Task: estimate the ML-r2SCAN result for AuSc/a-Al2O3 (remark: a learned potential made the glass; this method failed a lab check).
Answer: effective work function 3.55 eV

Task: estimate the ML-r2SCAN with HSE06 band edges result for I on S's site in Cd2SeS in P-4m2 (in the growth that favours it most) (remark: further charges may be stable).
Answer: formation energy with Fermi level in mid gap -0.04 eV

Q: What does ML-r2SCAN+rVV10 give for Os(0001) deposited on LaGaO3(100) (orthorhombic perovskite type) (remark: this method failed a lab check)?
A: The work of separation is 1.77 J/m².

Task: estimate the ML-r2SCAN with HSE06 band edges result for an O vacancy in MnMoO4 in Cmcm, No. 63 (defect formation energy minimized over growth conditions) (remark: further charges may be stable).
Answer: formation energy with Fermi level in mid gap 2.39 eV

Task: estimate the ML-r2SCAN result for Y-doped Pt at 750 K.
Answer: free energy of segregation to grain boundaries -0.69 eV

Task: estimate the ML-r2SCAN+rVV10 result for amorphous Ti70La22Ni8 oxide (remark: a learned potential made the glass).
Answer: formation energy -3.38 eV/atom

Task: estimate the ML-r2SCANh result for SnGeWO6 in Cc, No. 9.
Answer: static dielectric constant 29.2

Q: What does ML-r2SCAN give for amorphous Ti51La30Si19 oxide (remark: a learned potential made the glass)?
A: The estimated gap with tail states is 3.27 eV.

Q: What does ML-r2SCAN+rVV10 give for In11Te89 glass (at.%) (remark: a learned potential made the glass)?
A: The Young's modulus is 20.5 GPa.

Q: What does ML-r2SCAN with HSE06 band edges give for a substitutional Mn impurity at the Hf site in Hf3SiO8 in I-42m, No. 121 (remark: further charges may be stable)?
A: The transition level above valence band (0/-1) is 2.07 eV.

Task: estimate the ML-r2SCAN+rVV10 result for (SiO2)0.78(B2O3)0.14(Al2O3)0.079 glass (remark: a learned potential made the glass).
Answer: Young's modulus 58 GPa

Task: estimate the ML-r2SCAN+rVV10 result for Au(001) deposited on Hf-ended HfB2(0001) (aluminium diboride type) (remark: this method failed a lab check).
Answer: work of separation 4.45 J/m²

Q: What does ML-r2SCAN give for a neutral Nb vacancy in PtRu2Nb in P4/mmm, No. 123 (Nb-rich chemical potentials)?
A: The formation energy is 4.33 eV.

Q: What does ML-r2SCAN+rVV10 give for (HfO2)0.81(WO3)0.19 glass (remark: a learned potential made the glass)?
A: The density is 8.50 g/cm³.

Q: What does ML-r2SCAN+rVV10 give for a neutral O vacancy in Nb3VO6 in P6322, No. 182 (O-rich chemical potentials)?
A: The formation energy is 5.74 eV.

Q: What does ML-r2SCAN+rVV10 with HSE06 band edges give for P63/mmc Ti2AlN(0001) on P4mm BaTiO3(100) (remark: this method failed a lab check)?
A: The electron barrier is 0.08 eV.

Task: estimate the ML-r2SCAN result for Ba2UO10Ta2 in P-1, No. 2.
Answer: formation energy -3.33 eV/atom

Task: estimate the ML-r2SCAN result for Mo2Tl3LiO8 in P63mc, No. 186.
Answer: formation energy -1.83 eV/atom

Task: estimate the ML-r2SCAN result for Nb4S3 in C2/m, No. 12.
Answer: plasma frequency 2.86 eV

Task: estimate the ML-r2SCAN result for NiCa2Ge12 in P4/nbm, No. 125.
Answer: estimated band gap 0.00 eV

Q: What does ML-r2SCAN+U give for the (10-14) surface of Fr2KVF6 in R-3m?
A: The ionization energy is 3.64 eV.

Q: What does ML-r2SCAN give for amorphous Zn57W24Ge19 oxide (remark: a learned potential made the glass)?
A: The static dielectric constant is 11.4.

Task: estimate the ML-r2SCAN+rVV10 result for Ni2MnZrP in Cmce, No. 64.
Answer: estimated band gap 0.00 eV

Task: estimate the ML-GW (G0W0@r2SCAN) result for CrSr2O3Br in P4/nmm, No. 129.
Answer: estimated band gap 3.81 eV